intermetallic BaIrGa3 (I4mm) by ML-r2SCAN => estimated VBM–CBM gap 0.00 eV
ZrB2 on CdSe(10-10) by ML-r²SCAN with HSE06 band edges (remark: this method failed a lab check) => electron injection barrier -0.16 eV
a-In-Te-Al-O (cation ratio In:Te:Al = 73:16:11) by ML-r²SCAN+rVV10 (remark: a learned potential made the glass) => mass density (ρ) 6.31 g cm⁻³
barium niobium oxide Ba2Nb2O7 (Cmc21), interstitial hydrogen atom (H_i) by ML-r²SCAN with HSE06 band edges (remark: further charges may be stable) => ε(+1/0) − Ev 3.76 eV
RbCdN3O6 (R3) by ML-HSE06 => electronic contribution to the dielectric constant 2.57
Ti (P63/mmc), isolated Au solute atom by ML-r2SCAN => E_sol relative to the pure solute element -0.86 eV
lanthanum zinc germanide LaZnGe (P-6m2) by ML-r2SCAN => estimated VBM–CBM gap 0.00 eV
Al(001) deposited on Al-terminated Ta2AlC(0001) by ML-r²SCAN+rVV10 (remark: this method failed a lab check) => work of interfacial separation per unit area 2.52 J m⁻²